Calculated results with some random noise added

Q: What does approximate HSE06 give for a pair made of a Mg dopant on a Ga site and a Si dopant on a Ga site in GaP?
A: The association energy for Mg_Ga^{-} + Si_Ga^{+} -> (Mg_Ga-Si_Ga)^{0} (> 0 is attractive) is 0.35 eV.

Q: What does approximate HSE06 give for a pair made of a Sr dopant on a La site and an Y dopant on a La site in hexagonal La2O3?
A: The association energy for Sr_La^{-} + Y_La^{0} -> (Sr_La-Y_La)^{-} (> 0 is attractive) is 0.17 eV.

Task: estimate the approximate HSE06 result for a pair made of a Ba dopant on a Hf site and a N dopant on an O site in monoclinic HfO2.
Answer: association energy for Fermi level in the middle of the gap (> 0 is attractive) -0.32 eV

Task: estimate the approximate HSE06 result for interstitial H next to interstitial H in wurtzite BeO in P63mc.
Answer: association energy for H_i^{-} + H_i^{-} -> (H_i-H_i)^{2-} (> 0 is attractive) -0.1 eV